Properties predicted by machine learning (not first-principles results):

## Tl$_4$H$_9$P$_3$O$_6$ [Cmcm, orthorhombic]
ML-HSE06 results
estimated band-gap energy: 3.24 eV

## CsInCr2O8 [C2/m]
ML-HSE06 results
estimated band-gap energy: 3.87 eV